These calculated values have been blurred a little, so none is exact

Crystal & Symmetry & Case & Theory & Remark & Result \\
\hline
monoclinic HfO2 & - & nearest-neighbor pair of a missing oxygen atom and scandium in place of one hafnium atom & approximate HSE06 & - & pair binding energy at total charge +1 0.92 eV \\
germanium & - & P on Ge's site next to interstitial F & approximate HSE06 & - & neutral binding energy 0.98 eV \\
hafnon, HfSiO4 & - & La on Hf's site next to Ti on Hf's site & approximate HSE06 & - & energy lowering upon pairing, La_Hf(-1) + Ti_Hf(-1) → La_Hf–Ti_Hf(-2) -0.43 eV \\
cubic Y2O3 & - & F on the O sublattice adjacent to the O vacancy & approximate HSE06 & - & reaction energy gain for F_O(+1) + v_O(0) → F_O–v_O(+1) 0.05 eV \\
zinc-blende InP & - & Si on the In site beside Be on the In site & approximate HSE06 & - & energy lowering upon pairing, Be_In(-1) + Si_In(+1) → Be_In–Si_In(0) 0.25 eV \\
wurtzite AlN & - & Hf-on-Al substitution and the N interstitial on neighbouring sites & approximate HSE06 & - & fixed-charge binding energy for Hf_Al(+1) + N_i(-1) → Hf_Al–N_i(0) 1.59 eV \\
4H-SiC & P63mc & nearest-neighbour configuration of N occupying one C site and P on the Si sublattice & approximate HSE06 & - & pair binding energy at total charge 0 1.39 eV \\
monoclinic ZrO2 & P21/c & Nb atom occupying a Zr site beside C at an O site & approximate HSE06 & - & stabilization energy of the pair in C_O(-2) + Nb_Zr(0) → C_O–Nb_Zr(-2) 0.5 eV \\
HfZrO4 & Pc & tantalum substituting for hafnium beside lanthanum substituting for hafnium, an ordered alloy & approximate HSE06 & some electrons of La_Hf–Ta_Hf(-3) may be the host's own & association energy for La_Hf(-1) + Ta_Hf(-2) → La_Hf–Ta_Hf(-3) 0.01 eV \\
α-Al2O3 & - & La occupying one Al site adjacent to a single Ti atom replacing Al & approximate HSE06 & - & binding energy in the neutral charge state 0.19 eV \\
monoclinic Ga2O3 & - & substitutional Mg on the Ga site immediately neighbouring interstitial H & approximate HSE06 & - & binding energy, neutral complex from neutral partners 3.98 eV \\
silicon & - & B on the Si site next to P on the Si site & approximate HSE06 & - & charge-neutral pair binding energy 1.72 eV \\
bulk hexagonal BN & - & Si on B's site next to interstitial H & approximate HSE06 & - & binding energy for all-neutral constituents 3.62 eV \\
hexagonal La2O3 & P-3m1 & Zr occupying one La site and one Y atom in place of a host La atom on neighbouring sites & approximate HSE06 & - & binding energy at E_F = mid-gap 0.31 eV \\
Si2N2O & Cmc21 & single O atom replacing N directly beside B occupying one Si site & approximate HSE06 & - & defect-pair binding energy for B_Si(-1) + O_N(+1) → B_Si–O_N(0) 2.32 eV \\
crystalline InGaZnO4, with Ga and Zn ordered in rows & - & Al_Zn substitution paired with Ga on the Zn site & approximate HSE06 & - & pair binding energy at total charge +2 -0.39 eV \\
hexagonal GaN & - & S substituting for N with the S_N substitutional defect as its nearest neighbour & approximate HSE06 & - & pair binding energy for a Fermi level at the valence band's top -0.37 eV \\
beta-Si3N4 & - & complex of the Hf_Si substitutional defect and C on the Si sublattice at nearest-neighbour separation & approximate HSE06 & - & binding energy of the +1 complex 1.1 eV \\
wurtzite ZnO & P63mc & Cu atom occupying a Zn site next to S in place of one O atom & approximate HSE06 & Cu_Zn–S_O can rearrange into a lower defect & association energy for Cu_Zn(+1) + S_O(0) + h⁺ → Cu_Zn–S_O(+2) 0.85 eV \\
α-quartz SiO2 & - & Al atom occupying a Si site paired with S replacing an O atom & approximate HSE06 & - & fixed-charge binding energy (q = +1) 2.19 eV \\
ZrSiO4 & I41/amd & first-neighbour pair formed by Al occupying one Si site and Al at a site normally held by Si & approximate HSE06 & - & energy lowering upon pairing, Al_Si(-1) + Al_Si(-1) → Al_Si–Al_Si(-2) -0.18 eV \\
fluorite CaF2 & - & Y_Ca substitutional defect paired with the O_F substitutional defect at nearest-neighbour distance & approximate HSE06 & - & charge-neutral pair binding energy 6.46 eV \\
ZB GaAs & - & Ga on As's site next to Se on As's site & approximate HSE06 & - & defect-pair binding energy for Ga_As(0) + Se_As(+1) → Ga_As–Se_As(+1) 0.78 eV \\
2H-MoS2 & P63/mmc & nitrogen at a sulfur site paired with rhenium replacing a molybdenum atom & approximate HSE06 & the donor level of Re_Mo is probably too deep & binding energy (positive if they attract) (between neutral defects) 1.55 eV \\